{"compound": "Be3MgS4", "space_group": "No. 121", "system": "(102)-oriented surface, from the bulk band edges", "method": "ML-HSE06", "valence band maximum below the vacuum level [eV]": 6.9}
{"compound": "Ba2FeO3F", "space_group": "P4/nmm", "system": "(100) surface, from the bulk band edges", "method": "ML-r2SCAN+U", "valence band maximum below the vacuum level [eV]": 3.9}
{"compound": "ScSbO4", "space_group": "P2/c", "system": "(001) surface, from the bulk band edges", "method": "ML-r2SCAN", "valence band maximum below the vacuum level [eV]": 7.5}
{"compound": "C4H12Si", "space_group": "No. 62", "system": "(011)-oriented surface, from the bulk band edges", "method": "ML-HSE06", "valence band maximum below the vacuum level [eV]": 7.1}
{"compound": "C14H28CoN2O12", "space_group": "P-1", "system": "(131) surface, from the bulk band edges", "method": "ML-HSE06", "valence band maximum below the vacuum level [eV]": 6.3}
{"compound": "TaBa2Na3N4", "space_group": "No. 15", "system": "(100)-oriented surface, from the bulk band edges", "method": "ML-r2SCAN", "valence band maximum below the vacuum level [eV]": 2.2}
{"compound": "Zn(NH2)F", "space_group": "I212121", "system": "(001) surface, from the bulk band edges", "method": "ML-r2SCAN", "valence band maximum below the vacuum level [eV]": 6.7}
{"compound": "ZnGeS3", "space_group": "No. 12", "system": "(30-1)-oriented surface, from the bulk band edges", "method": "ML-r2SCAN+rVV10", "valence band maximum below the vacuum level [eV]": 6.4}
{"compound": "γ-Ta2Ba4O9", "space_group": "No. 176", "system": "(10-10)-oriented surface, from the bulk band edges", "method": "ML-r2SCAN", "valence band maximum below the vacuum level [eV]": 4.0}
{"compound": "zinc fluoride", "space_group": "No. 225", "system": "(111)-oriented surface, from the bulk band edges", "method": "ML-HSE06", "valence band maximum below the vacuum level [eV]": 10.1}
{"compound": "InGa3As4", "space_group": "P-43m", "system": "(210) surface, from the bulk band edges", "method": "ML-r2SCAN+rVV10", "valence band maximum below the vacuum level [eV]": 4.9}
{"compound": "K2NaCrF6", "space_group": "Fm-3m", "system": "(110) surface, from the bulk band edges", "method": "ML-HSE06", "valence band maximum below the vacuum level [eV]": 7.9}
{"compound": "MgSrBaAsP", "space_group": "No. 36", "system": "(100)-oriented surface, from the bulk band edges", "method": "ML-HSE06", "valence band maximum below the vacuum level [eV]": 4.0}
{"compound": "SrZn15S16", "space_group": "P21", "system": "(10-1) surface, from the bulk band edges", "method": "ML-r2SCAN+rVV10", "valence band maximum below the vacuum level [eV]": 6.0}
{"compound": "HgSr2AsP", "space_group": "No. 36", "system": "(100)-oriented surface, from the bulk band edges", "method": "ML-r2SCAN", "valence band maximum below the vacuum level [eV]": 3.6}
{"compound": "calcium manganite", "space_group": "No. 20", "system": "(401)-oriented surface, from the bulk band edges", "method": "ML-HSE06", "valence band maximum below the vacuum level [eV]": 7.4}
{"compound": "KY2CuSe4", "space_group": "Cmcm", "system": "(001) surface, from the bulk band edges", "method": "ML-HSE06", "valence band maximum below the vacuum level [eV]": 5.2}
{"compound": "Y4N2SeS2", "space_group": "C2/m", "system": "(010) surface, from the bulk band edges", "method": "ML-r2SCAN", "valence band maximum below the vacuum level [eV]": 4.2}
{"compound": "YBaLiS3", "space_group": "No. 63", "system": "(310)-oriented surface, from the bulk band edges", "method": "ML-HSE06", "valence band maximum below the vacuum level [eV]": 5.3}
{"compound": "V3TaCa2Ba4O16", "space_group": "No. 118", "system": "(111)-oriented surface, from the bulk band edges", "method": "ML-HSE06", "valence band maximum below the vacuum level [eV]": 6.4}
{"compound": "Mg3SeO2", "space_group": "No. 43", "system": "(100)-oriented surface, from the bulk band edges", "method": "ML-HSE06", "valence band maximum below the vacuum level [eV]": 6.0}
{"compound": "TbCuO2", "space_group": "No. 166", "system": "(01-15)-oriented surface, from the bulk band edges", "method": "ML-HSE06", "remark": "4f levels left out", "valence band maximum below the vacuum level [eV]": 5.4}
{"compound": "barium cuprate", "space_group": "No. 63", "system": "(010)-oriented surface, from the bulk band edges", "method": "ML-r2SCAN", "valence band maximum below the vacuum level [eV]": 2.7}
{"compound": "LiCa2InTe4", "space_group": "P21/m", "system": "(001) surface, from the bulk band edges", "method": "ML-r2SCAN+rVV10", "valence band maximum below the vacuum level [eV]": 4.9}